# Neural-network predictions for known or invented materials (not simulated directly)

compound & space group & functional & hole effective mass m$_{p}$* [mₑ] \\
\hline
InGaF6 & Fm-3m & ML-r²SCAN & 2.91 \\